{"compound": "AlSb(110) (F-43m) covered by CuAlO2(01-12) (R-3m), fit 2", "method": "ML-r2SCAN+rVV10", "interfacial dipole shift [eV]": -0.72}
{"compound": "TmNiSb(100) (F-43m) covered by RuAl2(001) (Fddd)", "method": "ML-r2SCAN+rVV10", "interfacial dipole shift [eV]": 0.81}
{"compound": "Sr3P2O8(0001) (R-3m) covered by MgO(100) (Fm-3m)", "method": "ML-r2SCAN+rVV10", "interfacial dipole shift [eV]": 1.55}
{"compound": "RuP2(101) (Pnnm) covered by ZnTe(110) (F-43m)", "method": "ML-r2SCAN+rVV10", "interfacial dipole shift [eV]": -0.46}
{"compound": "6H SiC(0001)B on R3m InSe(0001)", "method": "ML-r2SCAN+rVV10", "interfacial dipole shift [eV]": 0.37}
{"compound": "ScNbO4(110) (P2/c) covered by NaCl(100) (Fm-3m), fit 2", "method": "ML-r2SCAN+rVV10", "interfacial dipole shift [eV]": -0.44}
{"compound": "CuInS2(110) (I-42d) covered by Te2O5(001) (P21), fit 2", "method": "ML-r2SCAN+rVV10", "interfacial dipole shift [eV]": 0.19}
{"compound": "I-42d AgInS2(110) on Cmc21 Zn2PN3(100)", "method": "ML-r2SCAN+rVV10", "interfacial dipole shift [eV]": 0.88}